Surrogate-model predictions

α-Al2O3 (R-3c), Be on Al's site next to Mg on Al's site
functional: ML-HSE06
complex binding energy (energy cost of separating the pair) for (Be_Al-Mg_Al)[+2] formed from Be_Al[+2] + Mg_Al[0]: 0.5 eV